{"formula": "orthorhombic Al₁₁AgO₁₇", "sg": "Cmcm, no. 63", "case": "(110) facet, from the bulk band edges", "xc": "ML-HSE06", "IP [eV]": 7.04}